Estimates for ideal, clean interfaces

crystal & functional & remark & work of separation W_sep [J m-2] \\
\hline
orthorhombic NbB(111)/trigonal CaMg2Bi2(10-11) interface & surrogate r2SCAN+rVV10 & this method failed a lab check: work of separation & 1.69 \\
trigonal GaPO4(0001)/rhombohedral MoS2(0001) interface & surrogate r2SCAN+rVV10 & - & 0.24 \\
monoclinic Hf2Te(001)/hexagonal ZrB2(10-11) interface & surrogate r2SCAN+rVV10 & - & 1.82 \\
orthorhombic Rh2O3(001)/sillenite-type Bi12SiO20(110) interface & surrogate r2SCAN+rVV10 & - & 1.19 \\
B3 AlSb(100)/tetragonal Ba2SnO4(001) interface & surrogate r2SCAN+rVV10 & - & 1.39 \\
Fm-3m NdSe(100) on I4/mmm Sr2TiO4(001) & surrogate r2SCAN+rVV10 & this method failed a lab check: work of separation & 0.87 \\
tetragonal CuAlSe2(110)/tetragonal ZnSiAs2(110) interface & surrogate r2SCAN+rVV10 & - & 1.38 \\
cubic LaNi2(111)/cubic CoSi(100) interface & surrogate r2SCAN+rVV10 & - & 2.9 \\